Predictions of a model fitted to DFT

1. Gd3BiS3 in C2/m: ML-r²SCAN elastic constant (C44) 36 GPa
2. Mg5Ga3 in No. 140: ML-r²SCAN elastic constant (C44) 19 GPa
3. SrY4Zn5 in No. 123: ML-r²SCAN elastic constant (C44) 40 GPa
4. NiY5O8 in No. 2: ML-r²SCAN elastic constant (C44) 54 GPa